Neither calculated nor measured, every value below is a machine-learned model's estimate of what the named method would find. Some random noise has been added.

The short answer is that the estimated r²SCAN dopant segregation energy for the CrGe/Si(111) heterointerface hosting a single hydrogen interstitial (remark: an idealized interface) is -1.8 eV.
Property: interstitial binding energy (relative to the existing neutral cluster and a distant neutral interstitial, positive if bound); system: an extra nickel atom between lattice sites bound to the vacancy-dopant cluster Mg3V in silicon-I; estimated HSE06 value: 1.5 eV.
Property: binding energy (positive if bound) for neutral pair from neutral constituents; system: interstitial Hf next to interstitial N in zinc-blende SiGe (F-43m, an ordered alloy); estimated HSE06 value: 2.36 eV.
Modelling interstitial fluorine sitting between the W film and the Ge(100) surface (remark: an idealized interface) with estimated r²SCAN, one finds that the dopant segregation energy (positive if the dopant prefers the semiconductor interior to every interface site) is about -0.76 eV.
